Surrogate-model predictions

Task: estimate the ML-predicted r2SCAN+rVV10 result for P6_3/mmc Ti3Al(10-10) on top of Imm2 Cu2GeTe3(010).
Answer: ideal work of separation 2.3 J/m²

Task: estimate the ML-predicted r2SCAN+rVV10 result for I-43d Th3P4(110) on top of I-42m Cu2CdSiTe4(110).
Answer: ideal work of separation 1.45 J/m²